Approximate values from a learned model for known or invented materials (not first-principles results):

[ML-r2SCAN with hybrid band edges] amorphous Sm0.7La0.3O1.5 on SiGe3 (remark: a learned potential made the glass; this method failed a lab check; 4f levels left out): CBO (Sm0.7La0.3O1.5 − SiGe3) = 2.21 eV
[ML-r2SCAN with hybrid band edges] amorphous Nb0.9In0.1O2.4 on GaN (remark: a learned potential made the glass; this method failed a lab check): CBO (Nb0.9In0.1O2.4 − GaN) = 0.70 eV
[ML-r2SCAN with hybrid band edges] amorphous La0.9Y0.1O0.91N0.39 on 4H-SiC (remark: a learned potential made the glass; this method failed a lab check): CBO (La0.9Y0.1O0.91N0.39 − 4H-SiC) = -0.47 eV
[ML-r2SCAN with hybrid band edges] Ge covered by a-Sr0.8Al0.2O1.1 (remark: a learned potential made the glass; this method failed a lab check): CBO (Sr0.8Al0.2O1.1 − Ge) = 2.16 eV